1. interface between ScIr2 and 3C-SiC(001): ML-DFT (r2SCAN) interfacial energy σ 1.20 J/m²